Estimates for ideal, clean interfaces

P63mc InN(11-20) on Fm-3m CaSe(100) by ML-estimated r2SCAN+rVV10 => work of separation 1.78 J/m²
InP(111)A/cubic GeTe(111) interface by ML-estimated r2SCAN+rVV10 => work of separation 1.03 J/m²
Ir<sub>3</sub>Si(101)/TaIr<sub>3</sub>(100) interface by ML-estimated r2SCAN+rVV10 => work of separation 5.99 J/m²
ZrTe<sub>3</sub>(001)/NiS(10-11) interface by ML-estimated r2SCAN+rVV10 => work of separation 0.43 J/m²
Pm-3m MgPd(100) on P63/mmc Li3As(0001) by ML-estimated r2SCAN+rVV10 (remark: this method failed a lab check: work of separation) => work of separation 1.56 J/m²
Au(111)/Cu<sub>2</sub>SnTe<sub>3</sub>(121) interface by ML-estimated r2SCAN+rVV10 => work of separation 1.04 J/m²
BiOBr(001)/Sr<sub>2</sub>NBr(10-11) interface by ML-estimated r2SCAN+rVV10 => work of separation 0.42 J/m²
Mo<sub>3</sub>B<sub>2</sub>(110)/Dy<sub>2</sub>O<sub>3</sub>(110) interface by ML-estimated r2SCAN+rVV10 (remark: this method failed a lab check: work of separation) => work of separation 2.29 J/m²
P4/mmm TaRu(111) on P-4m2 InGaAs2(001) [zincblende (100)] by ML-estimated r2SCAN+rVV10 (remark: this method failed a lab check: work of separation) => work of separation 2.96 J/m²
Pb(111)/Pd<sub>2</sub>Si(0001) (Fe2P structure) by ML-estimated r2SCAN+rVV10 (remark: this method has passed no lab check, and failed one on pairs that react) => work of separation 1.75 J/m²
MgCu<sub>2</sub>(111)/Ta<sub>2</sub>C(0001) interface by ML-estimated r2SCAN+rVV10 => work of separation 4.18 J/m²
NaCl(110)/Ba<sub>3</sub>P<sub>2</sub>O<sub>8</sub>(0001) interface by ML-estimated r2SCAN+rVV10 => work of separation 0.36 J/m²
ThSe(100)/TaTe<sub>4</sub>(100) interface by ML-estimated r2SCAN+rVV10 => work of separation 1.05 J/m²
NiAl(111)/BaTe(100) interface by ML-estimated r2SCAN+rVV10 (remark: this method failed a lab check: work of separation) => work of separation 1.1 J/m²
Ca(001)/HfSi(210) (FeB structure) by ML-estimated r2SCAN+rVV10 (remark: this method has passed no lab check, and failed one on pairs that react) => work of separation 1.74 J/m²
P-6m2 MoC(10-10) on Pnma Sr2Sn(100) by ML-estimated r2SCAN+rVV10 (remark: this method failed a lab check: work of separation) => work of separation 1.53 J/m²
Ag(111)/AlTi<sub>4</sub>N<sub>3</sub>(0001) interface by ML-estimated r2SCAN+rVV10 => work of separation 3.64 J/m²
CsBr(100)/TlCl(100) interface by ML-estimated r2SCAN+rVV10 => work of separation 0.35 J/m²
Pt<sub>2</sub>Si(100)/NaLuS<sub>2</sub>(10-14) interface by ML-estimated r2SCAN+rVV10 (remark: this method failed a lab check: work of separation) => work of separation 0.94 J/m²
Ge<sub>4</sub>As<sub>2</sub>Te<sub>7</sub>(0001)/rhombohedral InSe(0001) interface by ML-estimated r2SCAN+rVV10 => work of separation 0.28 J/m²
AlInP<sub>2</sub>(100) [zincblende (110)]/PbZrO<sub>3</sub>(100) interface by ML-estimated r2SCAN+rVV10 => work of separation 1.08 J/m²
F-43m AlSb(100) on Pa-3 MgSe2(100) by ML-estimated r2SCAN+rVV10 => work of separation 0.96 J/m²
TiO<sub>2</sub>(110) [P4<sub>2</sub>/mnm]/Ba<sub>3</sub>P<sub>4</sub>(110) interface by ML-estimated r2SCAN+rVV10 => work of separation 0.93 J/m²
Ni(111)/Li<sub>2</sub>SiO<sub>3</sub>(100) (lithium metasilicate structure) by ML-estimated r2SCAN+rVV10 (remark: this method failed a lab check: a work of adhesion's change between two substrates) => work of separation 0.63 J/m²
CuSe<sub>2</sub>(001)/V<sub>5</sub>Si<sub>3</sub>(110) interface by ML-estimated r2SCAN+rVV10 => work of separation 3.53 J/m²
CuZn(110)/Mo-ended Mo<sub>3</sub>Si(110) (A15 structure) by ML-estimated r2SCAN+rVV10 (remark: this method has passed no lab check, and failed one on pairs that react) => work of separation 4.1 J/m²
Mo<sub>2</sub>C(101)/PdGa(111) interface by ML-estimated r2SCAN+rVV10 => work of separation 3.56 J/m²
BaPd(010)/BeS(110) interface by ML-estimated r2SCAN+rVV10 (remark: this method failed a lab check: work of separation) => work of separation 0.51 J/m²
δ-NbN(100)/ThN(111) interface by ML-estimated r2SCAN+rVV10 => work of separation 2.71 J/m²
V<sub>3</sub>Ge(111)/CuAu<sub>3</sub>(111) interface by ML-estimated r2SCAN+rVV10 => work of separation 3.37 J/m²
CuRhO<sub>2</sub>(10-11)/AgScO<sub>2</sub>(0001) interface by ML-estimated r2SCAN+rVV10 => work of separation 1.53 J/m²
Nb<sub>3</sub>Sn(111)/TiRu(111) interface by ML-estimated r2SCAN+rVV10 => work of separation 5.36 J/m²